Estimates, from a fitted model

# ML-estimated mean atomic volume [Å³/atom]; ML-estimated polycrystalline bulk modulus [GPa]
Cr3H16P3Cl2O12 10.76 26
FeNi2GaS5 16.75 80
Na3LaC3O9 12.31 58
NaSnHSO4 13.44 37
Al2N3C2F5 12.64 37
Na2BeGe4H8O14 10.79 45
Cd2CN2Cl2 18.27 43
Hg2CdMgTe4 33.2 38
DyPH15O6Br3 12.57 18
Na3ZnSbSe4 25.6 25
Cd19Bi7Sb3Br18 31.0 26
Li2Cu7Se4Br4O14 15.32 36
Mn2H2SeO6 11.17 57
Pr3SO7 14.43 110
P21/m Ba2CuNiClF7 15.65 52
Na2Ta6Fe4S7 16.69 100
LiGeIr2 12.79 230
NbAlRh 15.34 200
Yb4Si6Ir7 15.78 200
La3BN2I2 23.9 58
CoPd3.9Fe0.1Pt5 14.44 240
Cs3MgBr5 38.9 13
Al4La 21.1 74
Zr5AlV9 17.15 130
Fe3.85Zn0.15N 10.96 160
Ba17Gd16O57Pt4Zn8 (I4/m, No. 87) 15.00 130
KNdV4O12 14.80 64
Li5Hf2F13 10.94 56
NaTaBr5.9Cl0.1 (P21/c, No. 14) 30.9 11
AlSi7HClO5F2 16.99 33
Ag5As2 18.01 80
EuB2Rh2 14.64 140